These calculated values have been blurred a little, so none is exact.

The value we adopt for the approximate HSE06 hybrid DFT metastable (0/+1) level relative to the valence band maximum of Zr on Hf's site next to interstitial H in monoclinic HfO2 (P21/c) is about 5.68 eV.
With exchange and correlation described by approximate HSE06 hybrid DFT, the metastable (0/+1) level relative to the valence band maximum for a Si substitutional on Sc (Si(Sc)) in cubic Sc₂O₃ (Ia3̄) is about 4.72 eV.
For reference, the approximate r2SCAN meta-GGA metastable (+1/+2) level relative to the valence band maximum for S on O's site next to a vacancy of O in α-quartz SiO2 (P3221) (remark: S_O–v_O(+2) has rearranged away from the named sites; S_O–v_O(+2) may not be converged) is 2.87 eV.
The table lists the approximate HSE06 hybrid DFT metastable (-3/-2) level relative to the valence band maximum for a Ca substitutional on Zr next to a C substitutional on O (Ca(Zr)–C(O)) in monoclinic ZrO₂ (P2₁/c) as about 3.79 eV.
For a P substitutional on Si next to a La substitutional on Zr (P(Si)–La(Zr)) in zircon-type ZrSiO₄, the approximate HSE06 hybrid DFT metastable (-2/-1) level relative to the valence band maximum is 5.63 eV.
[approximate HSE06 hybrid DFT] The metastable (+3/+4) level relative to the valence band maximum for the F interstitial next to a B substitutional on C (Fᵢ–B(C)) in 4H-SiC (remark: B_C–F_i(+4) may not be converged) is 0.87 eV.
For the metastable (+1/+2) level relative to the valence band maximum for a S substitutional on O next to a S substitutional on O (S(O)–S(O)) in monoclinic HfO₂ (P2₁/c) (remark: a level of S_O–S_O may be missing), the approximate HSE06 hybrid DFT value is 3.19 eV.
Applied to a Ga substitutional on Mg next to an Al substitutional on Mg (Ga(Mg)–Al(Mg)) in periclase (MgO), approximate HSE06 hybrid DFT gives the metastable (+1/+2) level relative to the valence band maximum as about 5.51 eV.
The table lists the approximate HSE06 hybrid DFT metastable (-2/-1) level relative to the valence band maximum for a Sr substitutional on Zr next to a Si substitutional on Zr (Sr(Zr)–Si(Zr)) in monoclinic ZrO₂ (P2₁/c) as 1.2 eV.
For Ge on La's site next to N on O's site in hexagonal La2O3 (P-3m1), the metastable (-1/0) level relative to the valence band maximum at the approximate r2SCAN meta-GGA level of theory is 3.1 eV.
We report the approximate HSE06 hybrid DFT metastable (+2/+3) level relative to the valence band maximum for As on N's site next to interstitial N in wurtzite GaN (P63mc) (remark: As_N–N_i(+3) has rearranged away from the named sites) as 1.92 eV.
If approximate HSE06 hybrid DFT is used for a zinc–sulfur divacancy (V(Zn)–V(S)) in zinc blende ZnS (F4̄3m), the resulting metastable (-2/-1) level relative to the valence band maximum is 2.34 eV.
The approximate HSE06 hybrid DFT metastable (-2/-1) level relative to the valence band maximum for a Ga monovacancy next to a Ge substitutional on Ga (V(Ga)–Ge(Ga)) in monoclinic Ga₂O₃ is about 1.28 eV.
